{"compound": "trigonal Ni₂In₃(0001) deposited on rhombohedral Bi₂Te₃(0001)", "method": "ML-r2SCAN+rVV10", "remark": "this method failed a lab check", "work of separation per unit area [J m-2]": 0.66}
{"compound": "rhombohedral PdCoO₂(0001) deposited on cubic YPt₃(111)", "method": "ML-r2SCAN+rVV10", "remark": "this method failed a lab check", "work of separation per unit area [J m-2]": 4.59}
{"compound": "monoclinic Pt₅Se₄(102̄) deposited on rhombohedral InGaZnO₄(112̄0)", "method": "ML-r2SCAN+rVV10", "remark": "this method failed a lab check", "work of separation per unit area [J m-2]": 0.78}
{"compound": "hexagonal Nb₂AlC(0001) deposited on cubic RuS₂(100)", "method": "ML-r2SCAN+rVV10", "remark": "this method failed a lab check", "work of separation per unit area [J m-2]": 3.67}
{"compound": "cubic Laves phase PrPt₂(110) deposited on monoclinic InGa₃N₄(010) [wurtzite (11-20)]", "method": "ML-r2SCAN+rVV10", "remark": "this method failed a lab check", "work of separation per unit area [J m-2]": 2.27}
{"compound": "trigonal Ta₂C(011̄1) deposited on AlGaP₂(112) (P4̄m2) [zincblende (110)]", "method": "ML-r2SCAN+rVV10", "remark": "this method failed a lab check", "work of separation per unit area [J m-2]": 2.16}
{"compound": "cubic ZnSe(100) deposited on cubic V₃Si(110)", "method": "ML-r2SCAN+rVV10", "remark": "this method failed a lab check", "work of separation per unit area [J m-2]": 3.21}
{"compound": "tetragonal Si₃Ge(110) [diamond structure (100)] deposited on rhombohedral MgPdF₆(011̄2)", "method": "ML-r2SCAN+rVV10", "remark": "this method failed a lab check", "work of separation per unit area [J m-2]": 4.14}